Rough figures, taken from calculations and perturbed at random.

According to approximate HSE06, the metastable transition level below conduction band (-1/-2) for a Ca-on-Zr substitution next to a Ga-on-Zr substitution in monoclinic zirconium dioxide (P21/c) (remark: the host may rearrange around Ca_Zr–Ga_Zr(-1)) equals 3.52 eV.
Going by approximate HSE06, the metastable transition level below conduction band (+4/+3) for N on O's site next to Y on Hf's site in HfO2 (Pca21) (remark: N_O–Y_Hf(+4) has rearranged away from the named sites; N_O–Y_Hf(+4) may not be converged) should be about 5.40 eV.
Note on a N-on-As substitution next to an O-on-As substitution in gallium arsenide (GaAs): metastable transition level below conduction band (+1/0) with approximate HSE06 is about 0.26 eV.
Result for a Mg-on-Hf substitution next to a N-on-O substitution in HZO (HfZrO4) (Pc, ordered mixed crystal) (remark: the host may rearrange around Mg_Hf–N_O(0)), approximate HSE06 level, metastable transition level below conduction band (+1/0): about 3.69 eV.
